Estimated by a model fitted to DFT

Fm-3m Ag(111) on Pnma Co2Si(001) by surrogate r2SCAN+rVV10 => work of separation (WoS) 2.5 J/m^2
Cr(110)/CdF2(110) by surrogate r2SCAN+rVV10 (remark: this method failed a lab check: a work of adhesion's change between two substrates) => interfacial cleavage energy 2.3 J/m^2
rhombohedral AlF3(11-20) with a cubic V3Sn(110) overlayer by surrogate r2SCAN+rVV10 (remark: this method failed a lab check: work of separation) => work of separation (WoS) 1.1 J/m^2
TaN(10-11) (P-6m2) with a tetragonal Mo2B(211) overlayer by surrogate r2SCAN+rVV10 => work of separation (WoS) 4.9 J/m^2
HfO2(001) (Pbca) with a cubic ZrB12(100) overlayer by surrogate r2SCAN+rVV10 (remark: this method failed a lab check: work of separation) => work of separation (WoS) 2.4 J/m^2
cubic LaRu2(100) with a hexagonal Ru(10-11) overlayer by surrogate r2SCAN+rVV10 => work of separation (WoS) 4.1 J/m^2
fcc Pd(100) with a cubic V3Si(110) overlayer by surrogate r2SCAN+rVV10 => work of separation (WoS) 5 J/m^2
enargite-type Cu3PSe4(010) with an orthorhombic MoP2(010) overlayer by surrogate r2SCAN+rVV10 (remark: this method failed a lab check: work of separation) => work of separation (WoS) 0.6 J/m^2
orthorhombic RuGa2(001) with a hexagonal MnTe(10-12) overlayer by surrogate r2SCAN+rVV10 => work of separation (WoS) 1.4 J/m^2
cubic SiGe(110) with a B2 TiTc(111) overlayer by surrogate r2SCAN+rVV10 (remark: this method failed a lab check: work of separation) => work of separation (WoS) 4.1 J/m^2
cubic AlAs(110) with a hexagonal Cd(10-11) overlayer by surrogate r2SCAN+rVV10 (remark: this method failed a lab check: work of separation) => work of separation (WoS) 0.8 J/m^2
Fm-3m BaSe(100) on I4/mmm Ca4Sb2O(001) by surrogate r2SCAN+rVV10 => work of separation (WoS) 1 J/m^2
Im-3m Ta(110) on P-3m1 Sc2C(0001) by surrogate r2SCAN+rVV10 => work of separation (WoS) 3.2 J/m^2
C15 YNi2(100) with a tetragonal Ta2Se(001) overlayer by surrogate r2SCAN+rVV10 => work of separation (WoS) 1.5 J/m^2
bcc Mo(110) with a cubic YZn(110) overlayer by surrogate r2SCAN+rVV10 => work of separation (WoS) 3.4 J/m^2
Pbcn W2C(010) on I4/mcm Ta2Si(101) by surrogate r2SCAN+rVV10 => work of separation (WoS) 5.2 J/m^2